Estimates for ideal, clean interfaces

According to estimated r²SCAN+rVV10, LiBr(100) [Fm$\bar{3}$m] covered by BaS(100) [Fm$\bar{3}$m] has an ideal work of separation (W$_{sep}$) of 0.3 J/m^2. At the estimated r²SCAN+rVV10 level, HfN(100) [Fm$\bar{3}$m] covered by Zr$_{5}$Te$_{4}$(100) [I4/m] shows an ideal work of separation (W$_{sep}$) of 0.8 J/m^2. According to estimated r²SCAN+rVV10, InSe(0001) [P$\bar{6}$m2] covered by PaAs(100) [Fm$\bar{3}$m] (remark: this method failed a lab check: work of separation) has an ideal work of separation (W$_{sep}$) of 0.6 J/m^2. According to estimated r²SCAN+rVV10, MoSi$_{2}$(001) [I4/mmm] covered by BaNbO$_{3}$(100) [Pm$\bar{3}$m] has an ideal work of separation (W$_{sep}$) of 1.9 J/m^2. At the estimated r²SCAN+rVV10 level, MgF$_{2}$(110) [P4$_{2}$/mnm] covered by YCrO$_{3}$(001) [Pnma] shows an ideal work of separation (W$_{sep}$) of 0.8 J/m^2. At the estimated r²SCAN+rVV10 level, MgCu$_{2}$(110) [Fd$\bar{3}$m] covered by Zr$_{5}$Al$_{3}$C(10$\bar{1}$0) [P6$_{3}$/mcm] shows an ideal work of separation (W$_{sep}$) of 3 J/m^2. According to estimated r²SCAN+rVV10, Pm-3m FeNi3(110) on P6/mmm SrAg5(0001) has an ideal work of separation (W$_{sep}$) of 2.5 J/m^2. At the estimated r²SCAN+rVV10 level, NaCl(100) [Fm$\bar{3}$m] covered by ScNiBi(100) [F$\bar{4}$3m] shows an ideal work of separation (W$_{sep}$) of 0.4 J/m^2. According to estimated r²SCAN+rVV10, ScSe(100) [Fm$\bar{3}$m] covered by Zr$_{5}$Si$_{3}$(10$\bar{1}$0) [P6$_{3}$/mcm] has an ideal work of separation (W$_{sep}$) of 1.9 J/m^2. At the estimated r²SCAN+rVV10 level, Rb$_{2}$O(111) [Fm$\bar{3}$m] covered by Co$_{2}$MnSi(211) [Fm$\bar{3}$m] (remark: this method failed a lab check: work of separation) shows an ideal work of separation (W$_{sep}$) of 0.7 J/m^2. According to estimated r²SCAN+rVV10, Zr$_{2}$Si(001) [I4/mcm] covered by TiSe(10$\bar{1}$0) [P6$_{3}$/mmc] has an ideal work of separation (W$_{sep}$) of 2.7 J/m^2. At the estimated r²SCAN+rVV10 level, ZnGa$_{2}$O$_{4}$(111) [Fd$\bar{3}$m] covered by Sn(101) [I4$_{1}$/amd] (remark: this method failed a lab check: work of separation) shows an ideal work of separation (W$_{sep}$) of 2 J/m^2.